Estimated by a model fitted to DFT

We ran surrogate HSE06 on In on Si's site next to interstitial N in silicon and found that its stabilization energy of the pair in In_Si(-1) + N_i(0) → In_Si–N_i(-1) is 0.47 eV.
We ran ML-estimated HSE06 on lutetium in place of one hafnium atom next to a magnesium atom occupying a hafnium site in monoclinic HfO2 (P21/c) and found that its binding energy (positive if they attract) (Lu_Hf(0) + Mg_Hf(+1) → Lu_Hf–Mg_Hf(+1)) is 0.76 eV.
When a complex of a C dopant on an Al site and a vanadium interstitial defect in alpha-Al₂O₃ (R-3c, No. 167) is calculated with surrogate HSE06 hybrid DFT, the E_bind (C(Al)[+1] + vanadiumᵢ[+2] -> (C(Al)–vanadiumᵢ)[+3], > 0 is attractive) is 0.84 eV.
We ran ML-estimated HSE06 on Sr on W's site next to interstitial Mn in bulk 2H-WSe2 and found that its energy released by the reaction Sr_W(-3) + Mn_i(+1) → Sr_W–Mn_i(-2) is 2.01 eV.
When substitutional Ge on the Mo site directly beside a single Ca atom replacing Mo in bulk 2H-MoS2 is calculated with ML-predicted HSE06, the association energy for Ca_Mo(-2) + Ge_Mo(-1) → Ca_Mo–Ge_Mo(-3) is -0.38 eV.
When the Nb_Al-Li_i complex in wurtzite AlN is calculated with surrogate HSE06, the binding energy (positive if they attract) (Fermi level at mid-gap) is -0.51 eV.
We ran estimated HSE06 on Ga on Si's site next to Ta on Si's site in beta-Si3N4 and found that its complex binding energy for total charge -2 is -0.44 eV.
When the Be_Si substitutional defect in the first coordination shell of the Zn_Si substitutional defect in 4H-SiC (P63mc) is calculated with ML-HSE06, the binding energy in the neutral charge state is 0.51 eV.
We ran ML-estimated HSE06 on substitutional Al on the In site next to Be on the In sublattice in InGaZnO4 (P2/m) (an ordered alloy) and found that its binding energy (positive if they attract) (Fermi level at the valence band's top) is 0.25 eV.
We ran ML-predicted HSE06 on one Ga atom in place of a host Ge atom as a nearest neighbour of Na at an interstitial site in α-quartz GeO2 (P3121) and found that its energy lowering upon pairing, Ga_Ge(-1) + Na_i(-1) → Ga_Ge–Na_i(-2) is 0.14 eV.
We ran estimated HSE06 on the Lu_Zr-V_Hf pair in HfZrO4 (Pc) (an ordered alloy) and found that its binding energy (attraction positive) for Lu_Zr(-1) + v_Hf(-4) → Lu_Zr–v_Hf(-5) is -0.44 eV.
When Sc on Zr's site next to interstitial O in monoclinic ZrO2 is calculated with ML-HSE06, the fixed-charge binding energy for Sc_Zr(-1) + O_i(0) → Sc_Zr–O_i(-1) is 0.18 eV.
We ran ML-predicted HSE06 on the 1NN complex of the F_O substitutional defect with Y on the Be sublattice in wurtzite BeO and found that its binding energy of the -4 complex is 3.02 eV.
When an extra, interstitial H atom paired with a Li interstitial in zincite (ZnO) is calculated with surrogate HSE06, the binding energy (Fermi level at mid-gap) is -0.34 eV.
When Ga on Ti's site next to interstitial Cu in rutile (TiO2) is calculated with surrogate HSE06, the pair binding energy (Ga_Ti(-1) + Cu_i(+1) → Ga_Ti–Cu_i(0)) is 0.25 eV.
We ran estimated HSE06 on a nearest-neighbor pair of a Mn_i interstitial and Be on the Zn site in sphalerite ZnTe and found that its binding energy of the +2 complex is 0.21 eV.
When Fe on Cd's site next to Ga on Cd's site in zinc-blende CdTe is calculated with surrogate HSE06, the binding energy (attraction positive) for Fe_Cd(0) + Ga_Cd(+1) → Fe_Cd–Ga_Cd(+1) is 0.09 eV.
When an extra O atom between lattice sites directly beside a single Be atom replacing Ga in β-Ga2O3 is calculated with ML-predicted HSE06, the equilibrium binding energy at the host's own trapped hole's level is 1.12 eV.
When one S atom in place of a host O atom adjacent to Sn at a site normally held by Al in rhombohedral LaAlO3 is calculated with ML-estimated HSE06, the binding energy for S_O(+2) + Sn_Al(+1) → S_O–Sn_Al(+3) is -0.23 eV.
When a complex of substitutional strontium on the gallium sublattice and a lithium interstitial in wurtzite GaN is calculated with surrogate HSE06, the binding energy of the neutral pair is 3.22 eV.
We ran ML-estimated HSE06 on a nearest-neighbor pair of Sb replacing an Al atom and a F_As substitution in zinc-blende AlAs and found that its binding energy (positive if they attract) (F_As(0) + Sb_Al(+1) → F_As–Sb_Al(+1)) is 1.55 eV.
When a complex of boron replacing a silicon atom and gallium replacing a silicon atom in zircon-type HfSiO4 is calculated with surrogate HSE06, the binding energy when E_F lies at the valence band's top is 0.57 eV.
When Sc on Ge's site next to a vacancy of Ge in zinc-blende SiGe (an ordered alloy) is calculated with ML-predicted HSE06, the pair binding energy (Sc_Ge(-1) + v_Ge(0) → Sc_Ge–v_Ge(-1)) is 0.7 eV.
We ran ML-estimated HSE06 on titanium in place of one gallium atom paired with tungsten substituting for gallium in zinc-blende GaAs and found that its charge-neutral pair binding energy is 0.28 eV.
When Al on Si's site next to interstitial O in quartz (SiO2) (P3221) is calculated with estimated HSE06, the binding energy of the 0 complex is 1.67 eV.
We ran ML-predicted HSE06 on substitutional As on the In sublattice next to an O_i interstitial in zinc-blende InP and found that its neutral-state association energy is 0.45 eV.
When Al at a Ge site paired with a Nb_Ge substitution in diamond-cubic Ge (Fd-3m) is calculated with ML-predicted HSE06, the energy lowering upon pairing, Al_Ge(-1) + Nb_Ge(+1) → Al_Ge–Nb_Ge(0) is 0.43 eV.
When a nearest-neighbor pair of a vacancy on the Sc site and As in place of one Sc atom in cubic Sc2O3 is calculated with estimated HSE06, the binding energy of the +2 complex is 0.98 eV.
When a complex of Hf replacing a B atom and a N_i interstitial in cubic BN is calculated with surrogate HSE06, the binding energy (positive if they attract) (between neutral defects) is 4.11 eV.
When C occupying one O site directly beside a single Mo atom replacing Si in ZrSiO4 (I41/amd) is calculated with ML-HSE06, the binding energy of the neutral pair is 3.22 eV.
When the nearest-neighbour pair of one Ni atom in place of a host W atom and Mg substituting for W in bulk 2H-WS2 is calculated with surrogate HSE06, the neutral binding energy is 0.85 eV.
When a selenium atom occupying an oxygen site paired with titanium in place of one indium atom in cubic In2O3 is calculated with surrogate HSE06, the charge-neutral pair binding energy is 0.14 eV.